Approximate values: calculated results with some random noise added.

Evaluating the 3D migration energy barrier Em for Cr migration by the interstitial mechanism in BN (F-43m, zinc-blende, charge 0) (remark: At the highest saddle the closed shell isn't the lowest electronic state) with approximate HSE06 gives 3.6 eV.
We report the approximate HSE06 3D migration energy barrier Em for Ti_i migration in yttria (Y2O3) (Ia-3, bixbyite, doubly positive, unpaired electrons: 2) as about 1.94 eV.
[approximate HSE06] The 3D migration energy barrier Em for diffusion of the Se_C-V_C complex in carbon (C) (Fd-3m, diamond-cubic, net charge 0) (remark: r2SCAN's barrier changed by +0.40 eV from the smaller supercell to the larger, so it may not be converged in the cell's size; The program warned of excitonic_instability at the lowest form or on the highest hop, so an electronic state may not be the lowest; At the highest saddle the closed shell isn't the lowest electronic state) is 8.85 eV.
The value we adopt for the approximate HSE06 3D migration energy barrier Em of diffusion of the N_Si-V_Si complex in silicon (Si) (net charge 0, unpaired electrons: 1) (remark: The program warned of excitonic_instability at the lowest form or on the highest hop, so an electronic state may not be the lowest) is 2.72 eV.
In approximate r2SCAN, the ΔEm ([0 1 0] direction) associated with Br_i migration in gallium(III) oxide (Ga2O3) (C2/m, β-phase, singly negative) (remark: In r2SCAN a form with the displaced host atom further from the guest, or the host further rearranged, lies up to 0.2 eV below the lowest compact form) is 0.77 eV.
For the 3D migration energy barrier Em of S_i migration in copper(I) oxide (Cu2O) (Pn-3m, cuprite, net charge 0, unpaired electrons: 2), approximate r2SCAN yields 1.19 eV.
We report the approximate r2SCAN 3D migration energy barrier Em for diffusion of the Si_Ga-V_Ga complex in gallium arsenide (GaAs) (doubly negative) as about 2.28 eV.
